Estimates, from a fitted model

The ML-estimated Debye temperature of YTaCu11 is 320 K at ambient temperature.